Values estimated by a neural network for real and hypothetical materials (not calculations)

Compound, Space group, Theory, Theoretical maximum power conversion efficiency of a 0.5 μm thick solar cell from direct absorption [%]
RbLiRuCl6 (rubidium lithium ruthenium chloride), "P-31c, No. 163", ML-r2SCAN+rVV10 shifted to the HSE06 gap, 18
La2Hf3BiSb3O15, "P1, No. 1", ML-r2SCAN shifted to the HSE06 gap, 0
Ba3Sr3Sc2In2O12, I4/mmm, ML-r2SCAN shifted to the HSE06 gap, 0
Cs2Li2TiS4 (cesium lithium titanium sulfide), "P42/mcm, No. 132", ML-r2SCAN+rVV10 shifted to the HSE06 gap, 1
ScGeSbOF8, P21, ML-r2SCAN shifted to the HSE06 gap + spin-orbit coupling, 0
Rb2AuBrF8, Immm, ML-r2SCAN shifted to the HSE06 gap, 0
NH4FeSe2O8, "Pnma, No. 62", ML-r2SCAN+U shifted to the HSE06 gap, 0
NaSrLiSi2GeAs4, "Cm, No. 8", ML-r2SCAN+rVV10 shifted to the HSE06 gap, 18